La2 O6 Si1 Sr1 in R3̄ | ML-r2SCAN meta-GGA | static dielectric constant 29.0
amorphous Al57Si22Hf21 oxynitride with 47% N | ML-r²SCAN+rVV10 (remark: a learned potential made the glass) | formation energy -2.32 eV/atom
melt-quenched amorphous Fe₀.₆₂P₀.₃₃Nb₀.₀₅ | ML-r2SCAN meta-GGA (remark: a learned potential made the glass) | density 6.79 g/cm³
melt-quenched amorphous Ta₀.₃₉Ni₀.₃₅B₀.₂₆ | ML-r2SCAN meta-GGA (remark: a learned potential made the glass) | formation energy -0.24 eV/atom
F4̄3m ScPtSb (110) deposited on P6₃/mmc MoSe₂ (0001) | ML-r²SCAN+rVV10 with HSE06 band edges | valence offset (film less substrate) 1.14 eV
As2 Ca8 La3 N3 Te5 in Pnnm, at T = 300 K | ML-r²SCAN+rVV10 | isotopically pure lattice thermal conductivity 1.82 W/(m K)
Ga1 Ir1 Ru1 Ti1 in F4̄3m | ML-r2SCAN meta-GGA (remark: without LO-TO splitting) | highest zone-center phonon 251 cm⁻¹
Br6 Ir1 K1 in C2 | ML-r²SCAN+rVV10 | hole mass 3.3 m_e
La1 Rh2 Zn2 in Fddd | ML-r2SCAN meta-GGA | predicted band gap 0.00 eV
C₆H₄Cl₈As₂S₄ in P2₁/m | ML-r²SCAN+rVV10 | hole mass 4.4 m_e
Ba8 Ir1 Y4 in Pmm2 | ML-r2SCAN meta-GGA | predicted band gap 0.00 eV
glassy Si₀.₈₂Ta₀.₁₈Ox | an ML model of a learned potential | density 3.07 g/cm³